Approximate values: calculated results with some random noise added.

What does approximate r2SCAN give for the ΔEm ([1 0 0] direction) of C migration by the interstitial mechanism in TiSi2 (Fddd, C54)? 1.34 eV.
The predicted ΔEm ([0 0 1] direction) for As migration by the interstitial mechanism in HfZrO4 (Pc, ordered ferroelectric, charge -1), using approximate r2SCAN, is about 0.80 eV.
For the Em (3D) for migration of the N_S–Vac_S pair in SZn (F-43m, zinc-blende, q=-1) (remark: The lowest form's or the saddle's largest moves, in the smaller cell and then in HSE06, add up to over 0.8 Å, so HSE06's value is less sure), the approximate HSE06 value is 3.73 eV.
The approximate r2SCAN functional places the Em (3D) for Li migration by the vacancy mechanism in ZnS (F-43m, zinc-blende, on Zn's site, paired with a vacancy of Zn, charge -3) (remark: The guest and the vacancy have formal charges of one sign, so they may repel, and be kept together only by the definition) at about 0.97 eV.
The predicted Em (3D) for migration of the S_O–Vac_O pair in O3Y2 (Ia-3, bixbyite, q=+2), using approximate HSE06, is about 2.77 eV.
Our approximate HSE06 estimate of the ΔEm ([0 0 1] direction) for W migration by the interstitial mechanism in Al2O3 (R-3c, corundum, charge +2, unpaired electrons: 2) (remark: 1 of the search's elastic bands or relaxations gave no result, which could hide a lower path) is about 3.9 eV.
For S migration by the vacancy mechanism in InP (F-43m, zinc-blende, on P's site, paired with a vacancy of P, charge 0), the Em (3D) at the approximate r2SCAN level of theory is 1.95 eV.
The Em (3D) for interstitial hydrogen diffusion in O3Sc2 (Ia-3, bixbyite, q=+1), according to approximate r2SCAN, is 1.41 eV.
